Predictions of a model fitted to DFT for possibly hypothetical materials

Compound, Space group, System, Method, Remark, Result
TaN (110)/monolayer PbI2 junction, -, -, ML-r2SCAN+rVV10 with HSE06 band edges, this method failed a lab check, E_c − E_F at the interface 1.0 eV
Ca3Zn3CdB2S10, P-1, "Cd migration by the vacancy mechanism, charge: 1, path: the easiest", ML-r2SCAN+rVV10 on a learned potential's paths, -, migration energy 1.0 eV
SrSe2, P63/mmc, -, "ML-HSE06 with spin-orbit coupling where it matters, over all directions", -, m_e* 0.4 m_e
film of TiAl (101) on FeB-structured ZrSi (210), -, -, ML-r2SCAN+rVV10, this method failed a lab check, interfacial work of separation 3.0 J/m^2
Mg3Sn16BiTe15S5 (-211), #1, -, ML-r2SCAN+rVV10, -, E_surf 0.3 J/m^2
stack of two TaSe2Cl2 monolayers, -, -, ML-r2SCAN+rVV10, this method failed a lab check, work of adhesion 0.23 J/m^2
C10H11N3OS, #2, "V_C^0 defect, carbon chemical potential at its upper limit", ML-r²SCAN, -, energy of formation 0.3 eV
MgHg2Zn2Te5 (11-23), #160, -, ML-r2SCAN+rVV10, -, E_surf 0.4 J/m^2